Values estimated by a neural network for materials that may not exist (not calculations).

ML-r²SCAN run on SiO2 with a La3Ti overlayer (remark: a learned potential made the glass) finished: work of separation W_sep without relaxation = 2.9 J m-2
ML-r²SCAN run on ZrO2 with a W3Pd overlayer (remark: a learned potential made the glass) finished: work of separation W_sep without relaxation = 2.4 J m-2